Rough figures, taken from calculations and perturbed at random.

Applied to F in an interfacial interstitial site of the Si0.75Ge0.25/Si(110) heterostructure (1.19 × 10¹⁴ atoms per square centimeter) (remark: the alloy is an ordered stand-in), approximate r2SCAN meta-GGA gives the segregation energy relative to bulk silicon as about -0.05 eV.
Within the approximate r2SCAN+rVV10 with HSE06 band edges approximation, the conduction-band edge of BaTiO3 above that of TlBiTe2 for BaTiO3(100) [Amm2] grown on TlBiTe2(10-14) [R-3m] takes the value about 0.13 eV.
Within approximate r2SCAN meta-GGA, the most negative segregation energy for Al in the Ni matrix (T = 650 K) comes to -0.25 eV.
The short answer is that the approximate r2SCAN meta-GGA (3−/4−) CTL above the VBM for a missing Y atom paired with a missing O atom in cubic yttrium(III) oxide (Ia-3) (remark: at or just beyond a band edge in HSE06) is about 5.82 eV.
With approximate HSE06 hybrid DFT, the metastable (5+/4+) CTL above the VBM for Ge substituting for Zr paired with Cl substituting for O in monoclinic zirconium oxide (remark: Cl_O–Ge_Zr(+5) may not be converged; the host may rearrange around Cl_O–Ge_Zr(+5)) is 1.57 eV.
Estimated most negative segregation energy for Cr in the Pt matrix (T = 900 K) (approximate r2SCAN meta-GGA): about -0.3 eV.
Checked the approximate dielectric-dependent hybrid with spin–orbit coupling conduction-band edge of K0.5Na0.5Nb0.25Sb0.75O3 above that of K0.5Ag0.5NbO3 for an Ag0.5K0.5NbO3/K0.5Na0.5Nb0.25Sb0.75O3 heterostructure on a (001) NaNbO3 substrate (remark: this method failed a lab check: barrier for electrons) and got 0.27 eV.
Here the ideal work of separation (unrelaxed) for 1L-ZrS2 on a 1T-TaSe2 electrode is given by approximate r2SCAN+rVV10 as 0.35 J/m².
The table lists the approximate r2SCAN meta-GGA minimum computed energy of the pair at 3.89 Å relative to the pair at its shortest separation (total charge +1) for P substituting for Si paired with Ge substituting for Si in beta-trisilicon tetranitride as 0.16 eV.
Approximate r2SCAN+rVV10 with HSE06 band edges predicts the valence-band edge of CaMg2Sb2 above that of Th2N2Te for P-3m1 CaMg2Sb2(0001) on I4/mmm Th2N2Te(103) to be 0.4 eV.
In the approximate HSE06 hybrid DFT description of C on Al's site next to F on O's site in alpha-Al2O3 (R-3c) (remark: C_Al–F_O can rearrange into a lower defect), the metastable (0/−) CTL below the CBM is 2.5 eV.
The entry for a Ga0.4375In0.5625P/AlAs heterostructure on a (001) AlAs substrate records the approximate HSE06 with spin–orbit coupling conduction-band edge of AlAs above that of In0.5625Ga0.4375P as 0.00 eV.
Density functional theory with approximate r2SCAN meta-GGA puts the impurity-vacancy binding energy (positive for attraction) for the Mn–vacancy pair moving on the Ag sublattice in elemental silver (Ag) at about 0.10 eV.
Based on approximate r2SCAN meta-GGA, the migration barrier along [0 1 0] for W migration by the interstitial mechanism in InGaZnO4 (P2/m, ordered crystalline, charge +4) (remark: In r2SCAN a form with the displaced host atom further from the guest, or the host further rearranged, lies up to 0.8 eV below the lowest compact form) is estimated at 0.78 eV.
Approximate HSE06 hybrid DFT puts the 3D migration barrier for Fe migration by the interstitial mechanism in In2O3 (Ia-3, bixbyite, charge +3, unpaired electrons: 5) at 1.3 eV.
Note that the approximate HSE06 hybrid DFT (0/−) CTL below the CBM for Sn on Si's site in alpha-quartz SiO2 (P3221) is about 2.1 eV.
For reference, the approximate HSE06 hybrid DFT metastable (+/0) CTL below the CBM for interstitial O paired with Ta substituting for Zr in monoclinic zirconium oxide (P21/c) (remark: Ta_Zr–O_i(+1) is lower with its parts further apart) is 2.55 eV.
